Learned estimates of DFT results for possibly hypothetical materials:

Co₃Pb gate on amorphous SiO₂ by ML-r2SCAN meta-GGA (remark: a learned potential made the glass) => rigid work of separation 0.04 J/m^2
Mo₀.₅₅Al₀.₂₄B₀.₂₁ amorphous alloy by ML-r2SCAN meta-GGA (remark: a learned potential made the glass) => ΔEf -0.04 eV/atom
CGaTiY (space group P6₃mc) by ML-r2SCAN meta-GGA => plasma energy 3.85 eV
Ag₂MgSe₃SiTe (space group Cm) by ML-r2SCAN meta-GGA => r2SCAN-BTE orientationally averaged lattice thermal conductivity at 300 K in the isotopically pure limit 0.69 W m-1 K-1
LaSe₂ (space group P2₁/c), selenium-site fluorine (F(Se)) by ML-HSE06 hybrid DFT (remark: further charges may be stable) => (+1/0) CTL above the VBM 0.38 eV
As₂Cs₂O₃P₂ (space group P-43m) by ML-HSE06 hybrid DFT => estimated band-gap energy 3.87 eV
(001)-oriented SiTi₂Zr surface (space group I4₁/amd) by ML-r2SCAN meta-GGA => E_surf 1.90 J/m^2
BiF₃In₂O₃ (space group C2/m) by ML-r²SCAN+rVV10 => estimated band-gap energy 2.53 eV
Co4Ge (space group I4/m) by ML-r2SCAN meta-GGA => plasma energy 6.17 eV
NaGa4CuAg2Te8 (space group P21) by ML-r2SCAN meta-GGA => bulk modulus 41.9 GPa
a-Si₀.₅₆P₀.₄₄O₂.₂₂ by ML-r2SCAN meta-GGA (remark: a learned potential made the glass) => low-frequency dielectric constant 4.32
Nb2AlC on BeTe(001) by ML-r²SCAN with HSE06 band edges (remark: this method failed a lab check) => φBn 1.81 eV
orthorhombic NbB(010)/hexagonal VB₂(10-11) interface by ML-r²SCAN+rVV10 (remark: this method failed a lab check) => ideal work of separation 4.59 J/m^2
(201)-oriented K₂O₆PuTl₃ surface (space group C2/m) by ML-r2SCAN meta-GGA => E_surf 0.29 J/m^2
K2Nb2GeSCl2O6 (space group P-1) by ML-r²SCAN+rVV10 => estimated band-gap energy 2.54 eV
AsIn (space group P6₃mc), hydrogen interstitial (Hᵢ) by an ML model of the study of a defect (r²SCAN+rVV10, against HSE06's band edges) (remark: further charges may be stable) => defect formation energy E_f (EF at midgap, most favorable chemical potentials) 1.57 eV
(0001)-oriented Ag₂Al₄La₃MnSn₃ surface (space group R-3m) by ML-r2SCAN meta-GGA => work function φ 3.21 eV
P₄Pd₄Zr₃ (space group Immm) by ML-r2SCAN meta-GGA => formation enthalpy -1.01 eV/atom
(001)-oriented CdCl₂I₄K surface (space group P2₁/c) by ML-r2SCAN meta-GGA => E_surf 0.08 J/m^2
Ge₂Sc₂Te (space group R-3m) by ML-r2SCAN meta-GGA => shear elastic modulus 27.0 GPa
AlMo₃O₆ (space group Pna2₁) by ML-r2SCAN meta-GGA => bulk modulus 193 GPa
CuCdGaS3 (space group Cm), Mg on Ga's site by ML-HSE06 hybrid DFT (remark: further charges may be stable) => acceptor ionization energy (0/−1) 0.12 eV
CLa₂NiPd (space group P4/mmm) by ML-r2SCAN meta-GGA => estimated band-gap energy 0.00 eV
Ag2NbO3 (space group P31m), (0001) surface by ML-r2SCAN meta-GGA => work function φ 4.50 eV